Output of a DFT surrogate for possibly hypothetical materials.

Calculations on RuSc4C2Ge [P-6m2] with ML-r2SCAN meta-GGA yield a formation enthalpy of -0.6 eV atom⁻¹.